Calculated results with some random noise added

Crystal & System & Functional & Transition level above valence band (0/-1) [eV] \\
\hline
monoclinic HfO2 & Sr on Hf's site next to a vacancy of O & approximate HSE06 & 4.14 \\